## La<sub>5</sub>Zr<sub>5</sub>Sb<sub>2</sub>As<sub>2</sub>Ru<sub>4</sub> (space group Cmce, orthorhombic)
ML-r2SCAN meta-GGA results
bulk modulus −V(∂P/∂V): 91 GPa

## ScS<sub>2</sub> (space group P1, triclinic)
ML-r2SCAN meta-GGA results
bulk modulus −V(∂P/∂V): 63 GPa

## Y<sub>8</sub>IrZr<sub>2</sub> (space group P4/mmm, tetragonal)
ML-r2SCAN meta-GGA results
bulk modulus −V(∂P/∂V): 55 GPa

## ordered TiTa<sub>2.5</sub>Nb<sub>0.5</sub> (space group I4/mmm, tetragonal)
ML-r2SCAN meta-GGA results
bulk modulus −V(∂P/∂V): 169 GPa

## AlZnPSe (space group R3m, rhombohedral)
ML-r2SCAN+rVV10 results
bulk modulus −V(∂P/∂V): 76 GPa

## WCuSi2 (space group P4/nmm)
ML-r2SCAN meta-GGA results
bulk modulus −V(∂P/∂V): 203 GPa

## InCa<sub>3</sub>C (space group Pm-3m, cubic)
ML-r2SCAN meta-GGA results
bulk modulus −V(∂P/∂V): 45 GPa

## Ti5MoSe2 (space group I4/mmm)
ML-r2SCAN meta-GGA results
bulk modulus −V(∂P/∂V): 122 GPa

## Tl<sub>3</sub>Ca<sub>2</sub>Si<sub>2</sub> (space group C2/m, monoclinic)
ML-r2SCAN meta-GGA results
bulk modulus −V(∂P/∂V): 40 GPa

## HfCoCu (space group Cmcm)
ML-r2SCAN meta-GGA results
bulk modulus −V(∂P/∂V): 163 GPa

## Al<sub>3</sub>RuTi<sub>12</sub> (space group Pmmm, orthorhombic)
ML-r2SCAN meta-GGA results
bulk modulus −V(∂P/∂V): 119 GPa

## C12H8Ag2FeN8 (space group C2/c)
ML-r2SCAN+rVV10 results
bulk modulus −V(∂P/∂V): 24 GPa

## Ho10NiPt3 (space group No. 105)
ML-r2SCAN meta-GGA results
bulk modulus −V(∂P/∂V): 67 GPa

## Al<sub>2</sub>H<sub>5</sub> (space group I4<sub>1</sub>/amd, tetragonal)
ML-r2SCAN meta-GGA results
bulk modulus −V(∂P/∂V): 43 GPa

## 11 Å tobermorite (Ca<sub>5</sub>Si<sub>6</sub>O<sub>17</sub>·5H<sub>2</sub>O) (space group Cm, monoclinic)
ML-r2SCAN+rVV10 results
bulk modulus −V(∂P/∂V): 62 GPa

## ZnCu<sub>2</sub>Pb<sub>3</sub> (space group P4/mmm, tetragonal)
ML-r2SCAN meta-GGA results
bulk modulus −V(∂P/∂V): 59 GPa

## RuMgLa<sub>2</sub>Sr (space group P4/mmm, tetragonal)
ML-r2SCAN meta-GGA results
bulk modulus −V(∂P/∂V): 39 GPa

## Sc5Pb3Sb (space group P63/mcm)
ML-r2SCAN meta-GGA results
bulk modulus −V(∂P/∂V): 71 GPa

## Mo<sub>3</sub>Zn<sub>2</sub>Nd<sub>2</sub>Br<sub>2</sub>O<sub>13</sub> (space group P1, triclinic)
ML-r2SCAN meta-GGA results
bulk modulus −V(∂P/∂V): 46 GPa

## Pt<sub>6</sub>MnMo (space group P4/mmm, tetragonal)
ML-r2SCAN meta-GGA results
bulk modulus −V(∂P/∂V): 250 GPa

## Sr<sub>2</sub>GeNbO<sub>6</sub> (space group P4/mmm, tetragonal)
ML-r2SCAN+U results
bulk modulus −V(∂P/∂V): 186 GPa

## IrMo2F6 (space group C2/c)
ML-r2SCAN meta-GGA results
bulk modulus −V(∂P/∂V): 33 GPa

## WRuZnK<sub>3</sub>F<sub>14</sub> (space group P4/mmm, tetragonal)
ML-r2SCAN+U results
bulk modulus −V(∂P/∂V): 34 GPa

## C<sub>6</sub>H<sub>4</sub>Cl<sub>3</sub>NaO<sub>3</sub>S (space group P2<sub>1</sub>/c, monoclinic)
ML-r2SCAN+rVV10 results
bulk modulus −V(∂P/∂V): 15 GPa

## SiB<sub>4</sub> (silicon tetraboride) (space group Cmc2<sub>1</sub>, orthorhombic)
ML-r2SCAN meta-GGA results
bulk modulus −V(∂P/∂V): 172 GPa

## ThSi<sub>4</sub>Al<sub>8</sub> (space group I4/mmm, tetragonal)
ML-r2SCAN meta-GGA results
bulk modulus −V(∂P/∂V): 95 GPa

## Ni<sub>2</sub>PTe<sub>2</sub> (space group P6<sub>3</sub>/mmc, hexagonal)
ML-r2SCAN+rVV10 results
bulk modulus −V(∂P/∂V): 41 GPa

## ErAsSe (space group Pnma, orthorhombic)
ML-r2SCAN meta-GGA results
bulk modulus −V(∂P/∂V): 81 GPa

## C32H34N4O2 (space group P-1)
ML-r2SCAN+rVV10 results
bulk modulus −V(∂P/∂V): 10 GPa

## CuAl<sub>2</sub>Y<sub>2</sub> (space group P-3m1, trigonal)
ML-r2SCAN meta-GGA results
bulk modulus −V(∂P/∂V): 70 GPa

## Sb4I9Cl3O4 (space group Pnma)
ML-r2SCAN+rVV10 results
bulk modulus −V(∂P/∂V): 13 GPa

## Tb<sub>2</sub>O<sub>2</sub>Se (terbium oxyselenide) (space group P-3m1, trigonal)
ML-r2SCAN meta-GGA results
bulk modulus −V(∂P/∂V): 121 GPa